ML estimates.

Calculations on CaNbIN2 [P1] with ML-DFT-r2SCAN yield a clamped-ion dielectric permittivity ε(∞) of 7.11.
Calculations on Co17Sb8 [Fm-3m] with ML-DFT-r2SCAN yield a formation enthalpy of 0.13 eV atom⁻¹.
Calculations on amorphous Mg39Sb31Sr30 oxide with ML-DFT-r2SCAN (remark: a learned potential made the glass) yield a predicted Eg including tail states of 3.19 eV.
Calculations on HoRh(110) [Pm-3m]/CsN3(112) [I4/mcm] with ML-r²SCAN+rVV10 with HSE06 band edges (remark: this method failed a lab check; 4f levels left out) yield an Ec − EF at the interface of 1.29 eV.
Calculations on a Gd3Si5/6H-SiC(000-1) Schottky contact with ML-r²SCAN with HSE06 band edges (remark: this method failed a lab check; 4f levels left out) yield an Ec − EF at the interface of 2.06 eV.
Calculations on an interstitial H atom (H_i) in CuZn3InS5 [P1] (in the growth environment that most promotes this defect) with ML-r²SCAN with HSE06 band edges (remark: further charges may be stable) yield an E_form (EF at midgap) of 1.70 eV.
With ML-r²SCAN+rVV10, we obtain for glassy Te0.5S0.37Ge0.13 (remark: a learned potential made the glass) a ΔEf of -0.01 eV atom⁻¹.
Calculations on amorphous Zr53Hf33La14 oxide with ML-r²SCAN+rVV10 (remark: a learned potential made the glass) yield a Young's modulus of 130 GPa.
Calculations on the Sr3SnO(110) [Pm-3m]/AlN(10-10) [P63mc] interface with ML-r²SCAN+rVV10 (remark: this method failed a lab check) yield a work of separation per unit area of 1.01 J/m2.
Calculations on YAg3In2 [C2/m] with ML-DFT-r2SCAN yield a formation enthalpy of -0.26 eV atom⁻¹.
With ML-r²SCANh, we obtain for AgSi15C16 [Cm] a formation enthalpy of -0.11 eV atom⁻¹.
With an ML model of a dielectric-dependent hybrid+SOC, we obtain for the LaGaO3/SrSnO3 heterojunction, (001) orientation, at the in-plane lattice constant of SrTiO3 (remark: this method failed a lab check) a conduction-band offset (SrSnO3 minus LaGaO3) of -1.74 eV.
With ML-r²SCAN, quasi-harmonic to first order, we obtain for LiZr4Ga2N6 [I4/m] a r2SCAN-calculated average linear thermal expansivity at T = 300 K of 8.9 ppm/°C.
With ML-DFT-r2SCAN, we obtain for Ni2CdO3(100) [Cmc21] an ionisation energy of 5.05 eV.
Calculations on an Ir(111) coating on WSi2(101) with ML-r²SCAN+rVV10 (remark: this method failed a lab check) yield an interface separation energy of 4.60 J/m2.
With ML-HSE06+SOC, we obtain for the GaAs1−xSbx (x = 0.8125)/CdS1−xTex (x = 0.0625) heterojunction, (001) orientation, at the in-plane lattice constant of InAs (remark: this method failed a lab check) a conduction-band offset (CdS0.9375Te0.0625 minus GaAs0.1875Sb0.8125) of -0.35 eV.